{"formula": "hexagonal C(0001)/ZrGeO4(001)", "xc": "ML-r²SCAN+rVV10 with HSE06 band edges", "remark": "this method failed a lab check", "electron barrier [eV]": 1.4}
{"formula": "glassy Si0.52Al0.34Y0.14OxNy (N/(N+O) = 0.25)", "xc": "an ML model of a learned potential", "density [g/cm³]": 3.1}
{"formula": "Y4SiC2", "sg": "No. 63", "xc": "ML-r²SCAN", "formation energy [eV per atom]": -0.5}
{"formula": "NiAl(110)–C-terminated Ti3AlC(001) interface", "xc": "ML-r²SCAN+rVV10", "remark": "this method failed a lab check", "work of separation [J/m²]": 3.0}
{"formula": "glassy S38Si51Te11", "xc": "ML-r²SCAN+rVV10", "remark": "a learned potential made the glass", "formation energy [eV/atom]": -0.3}
{"formula": "CaGdCuS3", "sg": "Cmcm", "xc": "ML-r²SCAN+rVV10", "remark": "without LO-TO splitting", "highest zone-center phonon frequency [cm⁻¹]": 303}
{"formula": "WMo2MnC2", "sg": "Pc", "xc": "ML-r²SCAN", "shear modulus [GPa]": 141}
{"formula": "TaSb3O7", "sg": "C2221", "case": "K on Ta's site", "xc": "ML-DD-RSH-CAM", "remark": "further charges may be stable", "transition level above valence band (+1/0) [eV]": 0.6}
{"formula": "Cd0.5Zn0.5Se/Al0.0625Ga0.9375As0.75Sb0.25 heterojunction, pseudomorphic on InP(001)", "xc": "ML-HSE06 + spin-orbit coupling", "remark": "this method failed a lab check", "hole barrier from the first layer into the second [eV]": -1.1}
{"formula": "Zn2Au2Sn(201) slab", "sg": "No. 127", "xc": "ML-RPBE", "adsorption energy of H by RPBE [eV]": 0.3}
{"formula": "Sr2BeP2", "sg": "Cmc21", "case": "(100) surface", "xc": "ML-r²SCAN", "adsorption energy of CO by r2SCAN [eV]": -0.9}
{"formula": "aluminum orthoniobate", "sg": "No. 12", "xc": "ML-r²SCAN+rVV10, averaged at 300 K", "mean hole mass [mₑ]": 4}
{"formula": "Li2Tb4Ni3Rh", "sg": "No. 26", "xc": "ML-r²SCAN", "plasma frequency [eV]": 2.8}
{"formula": "C2H3CuN4In(100) slab", "sg": "No. 14", "case": "from the bulk band edges", "xc": "ML-r²SCAN+rVV10", "ionization potential [eV]": 4.8}
{"formula": "CrMg/a-SiO2 interface", "xc": "ML-r²SCAN", "remark": "a learned potential made the glass", "unrelaxed work of separation [J/m²]": 1.2}
{"formula": "Y4Rh12Sn", "sg": "Im-3m", "xc": "ML-r²SCAN", "shear modulus [GPa]": 60}